Machine-learning estimates, not calculations

With ML-predicted r2SCAN+rVV10, we obtain for F-43m GaAs(111)B on I4/mmm CaO2(001) a work of separation of 1.1 J/m².
With ML-predicted r2SCAN+rVV10, we obtain for P6/mmm AlB2(10-11) on Fd-3m MgRh2O4(110) (remark: this method failed a lab check: work of separation) a work of separation of 4.1 J/m².
With ML-predicted r2SCAN+rVV10, we obtain for P63/mmc TiSe(10-10) on Cmcm ZrGe2(010) a work of separation of 1.53 J/m².
Calculations on ScGe$_2$ (010) with a Cu (111) overlayer with ML-predicted r2SCAN+rVV10 yield a work of separation of 2.74 J/m².
With ML-predicted r2SCAN+rVV10, we obtain for P-3m1 HfTe2(0001) on P-3m1 Ta2C(0001) a work of separation of 1.37 J/m².
With ML-predicted r2SCAN+rVV10, we obtain for TiSi$_2$ (010) (Fddd) with an YPd$_3$ (111) overlayer a work of separation of 3.09 J/m².
Calculations on Zr$_2$Ni (211) with a CoPt (001) overlayer with ML-predicted r2SCAN+rVV10 yield a work of separation of 5.19 J/m².
With ML-predicted r2SCAN+rVV10, we obtain for R-3m PdCoO2(01-12) on F-43m BeS(110) (remark: this method failed a lab check: work of separation) a work of separation of 0.68 J/m².
Calculations on CoSb$_3$ (110) with an YF$_3$ (010) overlayer with ML-predicted r2SCAN+rVV10 yield a work of separation of 0.45 J/m².
Calculations on Ba$_2$HfS$_4$ (001) with a KBr (100) overlayer with ML-predicted r2SCAN+rVV10 yield a work of separation of 0.29 J/m².
Calculations on TiO$_2$ (112) (I4$_1$/amd) with a MoSi$_2$ (110) overlayer with ML-predicted r2SCAN+rVV10 (remark: this method failed a lab check: work of separation) yield a work of separation of 1.01 J/m².
With ML-predicted r2SCAN+rVV10, we obtain for NaCl (100) with a BiO$_2$ (111) overlayer a work of separation of 0.41 J/m².
With ML-predicted r2SCAN+rVV10, we obtain for I-42m V3S(110) on Pm-3n Nb3Sn(111) a work of separation of 3.56 J/m².
Calculations on Pm-3m HoTl(110) on Fd-3m LaRu2(110) with ML-predicted r2SCAN+rVV10 yield a work of separation of 3.14 J/m².
With ML-predicted r2SCAN+rVV10, we obtain for CaGeN$_2$ (100) with a Nb$_3$S$_4$ (11-20) overlayer (remark: this method failed a lab check: work of separation) a work of separation of 1.81 J/m².
With ML-predicted r2SCAN+rVV10, we obtain for Cu (110) with a NiGe (001) overlayer a work of separation of 3.04 J/m².
With ML-predicted r2SCAN+rVV10, we obtain for I41/amd Sn(100) on P3121 BeF2(10-10) (remark: this method failed a lab check: work of separation) a work of separation of 0.36 J/m².
With ML-predicted r2SCAN+rVV10, we obtain for KLaTe$_2$ (0001) with a CaMg$_2$Sb$_2$ (0001) overlayer a work of separation of 0.48 J/m².
Calculations on VN (100) with a ZrRu (100) overlayer with ML-predicted r2SCAN+rVV10 yield a work of separation of 3.46 J/m².
Calculations on Hf (10-11) with a monoclinic MoO$_2$ (100) overlayer with ML-predicted r2SCAN+rVV10 yield a work of separation of 3.5 J/m².
Calculations on IrO$_2$ (110) with a V$_3$Si (110) overlayer with ML-predicted r2SCAN+rVV10 yield a work of separation of 5.32 J/m².
Calculations on TiO$_2$ (110) (P4$_2$/mnm) with a ZnPtF$_6$ (01-12) overlayer with ML-predicted r2SCAN+rVV10 yield a work of separation of 0.31 J/m².
With ML-predicted r2SCAN+rVV10, we obtain for W$_5$Si$_3$ (100) with a NdTe (100) overlayer a work of separation of 1.87 J/m².
Calculations on Hf (0001) with a TiC (100) overlayer with ML-predicted r2SCAN+rVV10 yield a work of separation of 3.85 J/m².
Calculations on Im-3m Li(100) on P42/mnm Ti2N(210) with ML-predicted r2SCAN+rVV10 yield a work of separation of 1.63 J/m².
Calculations on Fm-3m Pt(110) on P4/nmm BiOCl(001) with ML-predicted r2SCAN+rVV10 (remark: this method failed a lab check: work of separation) yield a work of separation of 0.72 J/m².
With ML-predicted r2SCAN+rVV10, we obtain for Ni$_3$Se$_2$ (01-12) with a β-W (110) overlayer a work of separation of 3.68 J/m².
With ML-predicted r2SCAN+rVV10, we obtain for TiSe (10-10) with a Zr$_2$Si (101) overlayer a work of separation of 1.76 J/m².
With ML-predicted r2SCAN+rVV10, we obtain for Fe$_3$Al$_2$Si$_4$ (010) with a Ti (10-10) overlayer a work of separation of 4.39 J/m².
With ML-predicted r2SCAN+rVV10, we obtain for SrAgP (10-10) with a BaZrO$_3$ (100) overlayer a work of separation of 0.88 J/m².
Calculations on ZnSe (110) with a SrCN$_2$ (01-12) overlayer with ML-predicted r2SCAN+rVV10 yield a work of separation of 0.86 J/m².
With ML-predicted r2SCAN+rVV10, we obtain for CuInS$_2$ (101) with a PtAl (110) overlayer (remark: this method failed a lab check: work of separation) a work of separation of 1.56 J/m².